Estimates, from a fitted model

Each compound, then its ML-estimated fundamental band gap [eV]
Pb2PdS6 0.9
Ca4Sb3 0.9
Mg0.05O8Rb3Ta0.95 4.4
Cu0.22GaBiSe3 1.1
Ru0.4Nb0.6S1.92 0.9
Na3BaCu7O6 2.3
Lu0.62Pr0.38VO4 3.5
monoclinic FeZn2WO6 (C2/m) 2.0
BaZrS0.9Se2.1 1.4
Cd4Si2I3 2.2
InCrAg0.85Cu0.15S3.5 1.5
Cd3AgAsS6 2.1
Cs2Si3HgSe8 2.4
GdTl3TeSe2 0.9
Sn4SeBr6 2.5
In0.35Ga0.65As 1.0
BiSeBr0.94Cl0.06 1.5
Nd9Lu3Mo2Se22 0.9
RbZnP 1.7
Al0.6Bi1.4Te3 0.33
Cs5Mn5Se12 1.2
Sn0.08Te0.06Pb0.94Se0.92 0.16
Zr2Mn3Pb6Cl6O10 2.7
rhombohedral La2O2.15Te0.85 (R-3m) 2.8
Ca3S0.02W0.98O5I2 (Pnma) 3.4
CuSb0.85Bi0.15S2 1.3
C4H19Na19Cd7N4O19 3.3
ZnHg3(OCl2)2 2.8
Cd0.26Hg0.74Te 0.13
Cu0.7Li0.3Pt2S4 0.64
Sr4ZnTe2S7 2.1
hexagonal Sr0.9Ba0.1AgAs (P6_3/mmc) 0.67